{"formula": "largely disordered Tc3Sr–a-SiO2 interface", "xc": "ML-r²SCAN", "remark": "a learned potential made the glass", "unrelaxed work of separation [J/m²]": 2.84}
{"formula": "film of YNiBi(110) on hexagonal ZnS(10-10) [4H polytype]", "xc": "ML-r2SCAN+rVV10 with HSE06 band edges", "valence offset (film less substrate) [eV]": 2.30}
{"formula": "film of SrNiF6(10-10) on Sb2Se3(101)", "xc": "ML-r2SCAN+rVV10 with HSE06 band edges", "valence offset (film less substrate) [eV]": -3.34}
{"formula": "orthorhombic Co7NiW2", "sg": "Cmcm", "xc": "ML-r²SCAN", "energy of formation [eV/atom]": 0.10}